Read every value below as a machine-learned estimate of what the stated method would give, not as a calculation or measurement. Some random noise has been added.

The ML-estimated r2SCAN meta-GGA value of the dopant segregation energy (best interface site relative to the semiconductor interior, negative if the interface is preferred) for In on the Si sublattice at the interface between Ta3Sn (relaxed from COD 4123983) and Si(110) (remark: an idealized interface) is -1.54 eV.
Evaluating the segregation energy per atom (most stable interface position minus a position inside the semiconductor) for Mo2C on SiGe(001) with Bi on a host lattice site at the interface (remark: an idealized interface) with ML-estimated r2SCAN meta-GGA gives about -0.8 eV.
For substitutional C on the Si site at the interface that Si(111) forms with TaCr2 (remark: an idealized interface), the segregation energy (minimum dopant energy over interface sites minus its energy within the semiconductor) expected from ML-estimated r2SCAN meta-GGA is -0.6 eV.
The minimum segregation energy (interface minus semiconductor interior, at the most favourable site) that ML-estimated r2SCAN meta-GGA assigns to the P-on-Si substitution in the interfacial region of Rh2Sb/Si(001) (remark: an idealized interface) is -0.8 eV.
Modelling a single Cl interstitial at the boundary between Si(110) and a film of TiCu2Al (relaxed from COD 1541231) (remark: an idealized interface) with ML-estimated r2SCAN meta-GGA, one finds that the solute segregation energy (energy with the dopant at its preferred interface site less that with it in the semiconductor) is -2.5 eV.
Based on ML-estimated r2SCAN meta-GGA, the minimum segregation energy (interface minus semiconductor interior, at the most favourable site) for the Mo3P/Si(111) heterointerface hosting Se occupying one Si site (remark: an idealized interface) is estimated at -2.4 eV.
The entry for Zr at an interstitial site at the interface between NbGe2 (CrSi2 type) and Si(110) (remark: an idealized interface) records the ML-estimated r2SCAN meta-GGA dopant segregation energy (positive if the dopant prefers the semiconductor interior to every interface site) as -2.5 eV.
If ML-estimated r2SCAN meta-GGA is used for an interstitial Li atom at the W (bcc)/Si(001) interface (remark: an idealized interface), the resulting minimum segregation energy (interface minus semiconductor interior, at the most favourable site) is -0.9 eV.
For one Ni atom in an interstitial position sitting between the Na film and the Ge(111) surface (remark: an idealized interface), we find the ML-estimated r2SCAN meta-GGA minimum segregation energy (interface minus semiconductor interior, at the most favourable site) to be -1.21 eV.
The ML-estimated r2SCAN meta-GGA result for the dopant segregation energy (best interface site relative to the semiconductor interior, negative if the interface is preferred) of a single Ta interstitial at the interface between TaB2 (AlB2 type) and Si(111) (remark: an idealized interface) is -2.42 eV.
For the interface segregation energy (lowest-energy interface site minus semiconductor bulk site) for interstitial Pd at the interface between LaSi and Ge(110) (remark: an idealized interface), the ML-estimated r2SCAN meta-GGA value is -2.5 eV.
The short answer is that the ML-estimated r2SCAN meta-GGA interface segregation energy (lowest-energy interface site minus semiconductor bulk site) for substitutional N at the Si(001) face beneath a layer of TaGe2 (remark: an idealized interface) is -2.0 eV.
